Estimated by a model fitted to DFT

With ML-predicted DFT-HSE06, we obtain for the Li_i–Li_i complex in o-hafnia [Pca21, No. 29] a complex binding energy for Li_i^{-} + Li_i^{-} -> (Li_i-Li_i)^{2-} (energy released on pairing) of 0.38 eV.